These calculated values have been blurred a little, so none is exact

zincblende SiGe, complex of boron at the germanium position and a hydrogen interstitial (B_Ge–H_i), an ordered alloy by approximate HSE -> charge-state transition level (0/2-) under the CBM -0.1 eV
ZnTe (zinc telluride), complex of aluminum at the zinc position and nitrogen at the tellurium position (Al_Zn–N_Te) by approximate HSE (remark: at or just beyond a band edge in HSE06) -> charge-state transition level (0/1-) under the CBM -0.2 eV
α-alumina [R-3c, #167], complex of yttrium at the aluminum position and yttrium at the aluminum position (Y_Al–Y_Al) by approximate HSE -> charge-state transition level (1+/0) under the CBM 7.69 eV
bixbyite scandium oxide, complex of aluminum at the scandium position and nitrogen at the oxygen position (Al_Sc–N_O) by approximate HSE (remark: the host may rearrange around Al_Sc–N_O(+3)) -> charge-state transition level (4+/3+) under the CBM 4.41 eV
InGaZnO4 [P2/m], Mg on Zn's site next to a vacancy of O, an ordered alloy by approximate HSE -> charge-state transition level (2+/0) under the CBM 0.44 eV
monoclinic ZrO2 [P21/c], Ca on Zr's site next to Ca on Zr's site by approximate HSE (remark: the host may rearrange around Ca_Zr–Ca_Zr(-1); the host may rearrange around Ca_Zr–Ca_Zr(-2)) -> charge-state transition level (1-/2-) under the CBM 3.94 eV
4H-silicon carbide, complex of boron at the carbon position and scandium at the silicon position (B_C–Sc_Si) by approximate HSE (remark: B_C–Sc_Si can rearrange into a lower defect) -> charge-state transition level (0/1-) under the CBM 1.47 eV
BN [F-43m], Mg on B's site next to S on N's site by approximate HSE -> charge-state transition level (1+/0) under the CBM 5.57 eV